Predictions of a model fitted to DFT for possibly hypothetical materials (not calculations).

1. P63/mmc Er(0001) on Fdd2 Sr3P4(010): ML-r2SCAN+rVV10 (remark: this method failed a lab check) work of separation 1.82 J/m²
2. cubic SrS(100)/hexagonal BeO(10-10) stack: ML-r2SCAN+rVV10 (remark: this method failed a lab check) work of separation 0.57 J/m²
3. 3C-Ag(100)/hexagonal Mg(0001) stack: ML-r2SCAN+rVV10 (remark: this method failed a lab check) work of separation 1.84 J/m²
4. rhombohedral Ni₃S₂(01-12)/rhombohedral TiNb₃O₆(10-11) stack: ML-r2SCAN+rVV10 (remark: this method failed a lab check) work of separation 1.19 J/m²
5. R3m MoS2(0001) on R-3m MgB9N(10-11): ML-r2SCAN+rVV10 (remark: this method failed a lab check) work of separation 0.84 J/m²
6. orthorhombic MoO₃(100)/rhombohedral NiCl₂(0001) stack: ML-r2SCAN+rVV10 (remark: this method failed a lab check) work of separation 0.17 J/m²
7. cubic AlAs(110)/ReO3-type ScF₃(110) stack: ML-r2SCAN+rVV10 (remark: this method failed a lab check) work of separation 1.25 J/m²
8. Pnma LaRhO3(110) on P6/mmm Li3N(10-10): ML-r2SCAN+rVV10 (remark: this method failed a lab check) work of separation 2.24 J/m²
9. trigonal HfS₂(0001)/cubic Si(111) stack, fit 4: ML-r2SCAN+rVV10 (remark: this method failed a lab check) work of separation 0.96 J/m²
10. Fd-3m ZrW2(110) on Pnma Sr3SiO(100): ML-r2SCAN+rVV10 (remark: this method failed a lab check) work of separation 1.99 J/m²
11. MAX-phase V₂GaC(0001)/orthorhombic TiSi(001) stack: ML-r2SCAN+rVV10 (remark: this method failed a lab check) work of separation 4.19 J/m²
12. ilmenite-type CaSnO₃(10-14)/orthorhombic perovskite YScO₃(001) stack: ML-r2SCAN+rVV10 (remark: this method failed a lab check) work of separation 2.21 J/m²
13. body-centered cubic K(100)/cubic CoCr₂O₄(100) stack: ML-r2SCAN+rVV10 (remark: this method failed a lab check) work of separation 1.57 J/m²
14. tetragonal SnO₂(101)/InSe(0001) (P-6m2) stack: ML-r2SCAN+rVV10 (remark: this method failed a lab check) work of separation 0.36 J/m²
15. tetragonal MoO₂(100)/orthorhombic Cu₃Sn(100) stack: ML-r2SCAN+rVV10 (remark: this method failed a lab check) work of separation 0.91 J/m²
16. cubic SnF₃(100)/tetragonal AlGaAs₂(100) [zincblende (110)] stack: ML-r2SCAN+rVV10 (remark: this method failed a lab check) work of separation 0.77 J/m²
17. cubic ZnS(110)/monoclinic AlGa₃N₄(010) [wurtzite (11-20)] stack: ML-r2SCAN+rVV10 (remark: this method failed a lab check) work of separation 0.88 J/m²
18. cubic RuTe₂(100)/zircon-type HfSiO₄(100) stack: ML-r2SCAN+rVV10 (remark: this method failed a lab check) work of separation 0.59 J/m²
19. P42/nmc Zn3P2(001) on Fd-3m PrPt2(110): ML-r2SCAN+rVV10 (remark: this method failed a lab check) work of separation 2.36 J/m²
20. P63/mmc CaIn2P2(10-10) on I-42d CuAlSe2(110): ML-r2SCAN+rVV10 (remark: this method failed a lab check) work of separation 0.55 J/m²
21. Fm-3m Ir(111) on Fm-3m MgSe(100): ML-r2SCAN+rVV10 (remark: this method failed a lab check) work of separation 1.45 J/m²
22. tetragonal TiAl(101)/face-centered cubic Pt(111) stack: ML-r2SCAN+rVV10 (remark: this method failed a lab check) work of separation 5.71 J/m²
23. Fm-3m BaF2(111) on Cmc21 Si2N2O(100), fit 3: ML-r2SCAN+rVV10 (remark: this method failed a lab check) work of separation 1.98 J/m²
24. cubic HfO₂(111)/tetragonal Ti₅Se₄(110) stack: ML-r2SCAN+rVV10 (remark: this method failed a lab check) work of separation 1.04 J/m²
25. cubic Na₂S(111)/cubic MgAu(111) stack: ML-r2SCAN+rVV10 (remark: this method failed a lab check) work of separation 0.83 J/m²
26. orthorhombic PbO(100)/tetragonal SrAu₂O₄(112) stack: ML-r2SCAN+rVV10 (remark: this method failed a lab check) work of separation 0.89 J/m²
27. orthorhombic P(010)/cubic LaSb(100) stack: ML-r2SCAN+rVV10 (remark: this method failed a lab check) work of separation 0.53 J/m²
28. tetragonal RbN₃(101)/tetragonal Ba₂OTe(001) stack: ML-r2SCAN+rVV10 (remark: this method failed a lab check) work of separation 0.31 J/m²
29. CuAu-type NbIr(101)/orthorhombic BaCu₂S₂(001) stack: ML-r2SCAN+rVV10 (remark: this method failed a lab check) work of separation 2.91 J/m²
30. orthorhombic Pd₃S(001)/kesterite-type Cu₂ZnSnS₄(001) stack, fit 2: ML-r2SCAN+rVV10 (remark: this method failed a lab check) work of separation 1.83 J/m²
31. tetragonal XeF₂(101)/B1 MgO(100) stack: ML-r2SCAN+rVV10 (remark: this method failed a lab check) work of separation 0.39 J/m²
32. hexagonal CuI(11-20)/hexagonal AgCoO₂(0001) stack: ML-r2SCAN+rVV10 (remark: this method failed a lab check) work of separation 1.11 J/m²